Estimated by a model fitted to DFT

| Compound | Method | Remark | Work of separation [J m-2] |
|---|---|---|---|
| P63/mmc Ti2AlC(0001) on R-3m Ba3P2O8(0001) | estimated r²SCAN+rVV10 | this method failed a lab check: work of separation | 0.4 |
| LaCuO3(01-12)/AlInP2(100) [zincblende (110)] junction | estimated r²SCAN+rVV10 | this method failed a lab check: work of separation | 3.7 |
| Cmcm ZrGe2(021) on Fd-3m LiZn(111) | estimated r²SCAN+rVV10 | - | 1.5 |
| CsHgF3(100)/tetragonal GeO2(100) junction | estimated r²SCAN+rVV10 | - | 0.6 |